{"formula": "amorphous Y2O3 on InGaAs2", "xc": "ML-r²SCAN with hybrid band edges", "remark": "a learned potential made the glass; this method failed a lab check", "barrier height for electrons going from InGaAs2 to Y2O3 [eV]": 2.47}
{"formula": "Pt (111)/1L MoTe2", "xc": "ML-r²SCAN+rVV10", "rigid work of separation [J/m2]": 1.41}
{"formula": "TaRh9Sn2", "sg": "P4/mmm", "xc": "ML-GGA-PBEsol", "intrinsic resistivity at 300 K [μΩ cm]": 24.6}
{"formula": "LaVO4", "sg": "No. 141", "xc": "ML-HSE06 with spin-orbit coupling where it matters, over all directions", "CBM effective mass [m₀]": 1.12}
{"formula": "Ag2ZrS3", "sg": "No. 12", "xc": "ML-r²SCAN", "CBM effective mass [m₀]": 1.14}
{"formula": "SiAg7Bi9S5O14", "sg": "Cmc21", "xc": "ML-r²SCAN", "elastic shear modulus [GPa]": 22.5}
{"formula": "AlHfVO6", "sg": "No. 7", "xc": "ML-r²SCANh", "E_f [eV/atom]": -3.14}
{"formula": "Sr2Pt4Ga3Ge", "sg": "No. 115", "xc": "ML-r²SCAN", "predicted energy band gap [eV]": 0.00}
{"formula": "SrMg2P2O8", "sg": "P-3", "case": "(10-11) surface", "xc": "ML-r²SCAN", "IP [eV]": 6.77}
{"formula": "La2MnO4(AsO4)", "sg": "I-4m2", "case": "at 300 K", "xc": "ML-r²SCAN+U", "lattice thermal conductivity without isotope scattering [W/m·K]": 6.3}
{"formula": "interface between Pt and ZnO (000-1)", "xc": "ML-r²SCAN", "interfacial energy [J/m2]": 1.49}
{"formula": "crystalline PtMoN2/Al2O3 stack", "xc": "ML-r²SCAN", "remark": "a learned potential made the glass", "unrelaxed work of adhesion [J/m2]": 1.63}
{"formula": "BaMg5As4", "sg": "No. 164", "xc": "ML-r²SCAN", "static dielectric constant": 21.1}
{"formula": "La4NiSe3", "sg": "Cmmm", "xc": "ML-r²SCAN+rVV10", "elastic shear modulus [GPa]": 31.4}
{"formula": "Ni-Mo-Cu metallic glass (26 at.% Mo and 26 at.% Cu, balance Ni)", "xc": "ML-r²SCAN", "remark": "a learned potential made the glass", "mass density (ρ) [g/cm3]": 9.48}
{"formula": "ThNbSi3(10-11) slab", "sg": "No. 194", "xc": "ML-r²SCAN", "electron work function [eV]": 3.81}